Approximate values from a learned model for real and hypothetical materials

ML-r²SCAN+rVV10 run on rhombohedral Cu5GeN2 in R-3m finished: formation energy = 0.2 eV per atom
ML-r2SCAN run on hexagonal Ba3Sc2Cr2Sb2O5 in P-6m2 finished: plasma frequency = 1.8 eV
ML-r2SCAN run on orthorhombic CaZr4N6 (calcium zirconium nitride) in Cmcm finished: hole mass = 1.4 m_e
ML-r2SCAN run on rhombohedral Sc4CoIr2 intermetallic in R-3m finished: bulk modulus = 119 GPa
ML-r²SCAN+D3 run on glassy Sb3Se7 (remark: a learned potential made the glass) finished: estimated gap without tail states = 1.0 eV
ML-r2SCAN run on orthorhombic SmNiGa2 intermetallic in Cmmm, (010) surface finished: work function = 3.5 eV
ML-r²SCAN+rVV10 run on glassy SiCN:H (32 at.% Si, 22 at.% C, 17 at.% N and 29 at.% H, ρ = 2.406 g/cm³) (remark: a learned potential made the glass) finished: formation energy = -0.3 eV/atom
ML-r2SCAN run on monoclinic Ca2Mg2ScZn5 intermetallic in P2_1/c finished: bulk modulus = 49 GPa
an ML model of a dielectric-dependent hybrid with spin–orbit coupling run on KTa0.5Sb0.5O3/La0.5Bi0.5In0.5Y0.5O3 heterostructure grown on SrZr0.75Sn0.25O3(001) (remark: this method failed a lab check) finished: hole barrier from the first layer into the second = -1.0 eV
ML-r²SCAN+rVV10 run on Zr2N2S(0001) on GaAs(111)B, coincidence cell 2 (remark: this method failed a lab check) finished: work of separation = 1.0 J/m²
ML-r2SCAN run on melt-quenched amorphous FeSiP (atomic ratio Fe:Si:P = 67:17:16) (remark: a learned potential made the glass) finished: formation energy = -0.1 eV/atom
ML-r2SCAN run on Mg3Cu12GeOsPd3 in Cm, (112) surface finished: surface energy = 1.5 J/m²
ML-r²SCAN+rVV10 run on glassy Ge–Ti–O (19 at.% Ge, 14.3 at.% Ti and 66.7 at.% O) (remark: a learned potential made the glass) finished: density = 3.8 g/cm³
ML-r2SCAN run on SmAcBe2O5 in Cc finished: formation energy = -3.3 eV per atom
ML-r2SCAN run on orthorhombic MgNiPdIn intermetallic in Pmma finished: formation energy = -0.4 eV per atom
ML-r²SCAN with HSE06 band edges run on triclinic Li4SiSe4 in P-1, S incorporated on the Se sublattice (S_{Se}), under the most favorable growth conditions for the defect (remark: further charges may be stable) finished: formation energy with Fermi level in mid gap = 0.1 eV
ML-r2SCAN run on rhombohedral La5Mg9Si25Sb in R3m finished: estimated band gap = 0.0 eV
ML-r²SCAN, quasi-harmonic to first order run on tetragonal Ca2VO4 (calcium vanadium oxide) in I-42d finished: mean linear thermal expansion at 300 K by r2SCAN = 6 10⁻⁶/K
ML-r²SCAN+rVV10 with HSE06 band edges run on CaF2(111)/CdCN2(01-12) heterojunction, coincidence cell 2 finished: valence offset (film less substrate) = -4.1 eV
ML-r2SCAN run on PtRe on amorphous HfO2 (remark: a learned potential made the glass) finished: unrelaxed work of separation = 1.9 J/m²
ML-HSE06 with spin–orbit coupling run on Si0.8125Ge0.1875/Ge heterostructure grown on Si0.5625Ge0.4375(001) (remark: this method failed a lab check) finished: hole barrier from the first layer into the second = -0.7 eV
ML-HSE06 with spin–orbit coupling run on Cd0.3125Mg0.6875S/AlP heterostructure grown on Ga0.25Al0.75As(001) (remark: this method failed a lab check) finished: hole barrier from the first layer into the second = -1.4 eV
ML-r2SCAN run on InGaAs2(110) with a Cu overlayer finished: interface energy = 1.0 J/m²
ML-r2SCAN run on In2VO4(AsO4) in Amm2, temperature: 300 finished: mean lattice thermal conductivity with one isotope of each element at 300 K by the Boltzmann equation in r2SCAN = 5 W/(m K)
ML-r²SCAN+D3 run on glassy GeSiAsSe (atomic ratio Ge:Si:As:Se = 32:12:3:53) (remark: a learned potential made the glass) finished: formation energy = -0.2 eV/atom
ML-r2SCAN run on triclinic Mg4AuTi5O16 (magnesium gold titanium oxide) in P1 finished: electronic permittivity = 5.4
ML-r2SCAN run on Al9NiMo3Ir in P4/mmm finished: plasma frequency = 3.3 eV
ML-r2SCAN run on a-SiO2/(Be,Ho)Ox/a-HfO2 (Be:Ho = 75:25 in the interlayer) (remark: a learned potential made the glass; this method failed a lab check; the HfO2 is largely crystalline) finished: threshold shift = -0.07 V
ML-r²SCAN+rVV10 with HSE06 band edges run on Ag(100) contact on BaMoO4(101) (remark: this method failed a lab check) finished: electron barrier = 1.7 eV
ML-r2SCAN run on monoclinic TiV6Mo3 intermetallic in P2_1/m finished: shear modulus = 52 GPa
ML-r²SCAN+rVV10 run on monolayer HfS2/Cu(100) interface finished: unrelaxed work of separation = 1.1 J/m²
ML-r²SCAN+rVV10 run on Ba2Se3 in I41md finished: mean linear thermal expansion at 300 K = 20 ppm/K